Learned estimates of DFT results (not calculations):

Within ML-DFT-HSE06, BiTa2S4 (R32) is found to have a predicted band gap of 0.0 eV.